Task: estimate the ML-DFT (r2SCAN) result for AlCuP2S6 (P21/c, monoclinic).
Answer: high-frequency dielectric constant ε_∞ 5.9

Task: estimate the ML-DFT (r2SCAN) result for YMgS2 (P3m1).
Answer: electronic contribution to the dielectric constant from r2SCAN 7.0

Q: What does ML-DFT (r2SCAN) give for cubic zirconium tungstate (P213, cubic)?
A: The electronic contribution to the dielectric constant from r2SCAN is 3.5.

Q: What does ML-DFT (r2SCAN) give for SnAl2Te (P-1, triclinic)?
A: The electronic contribution to the dielectric constant from r2SCAN is 12.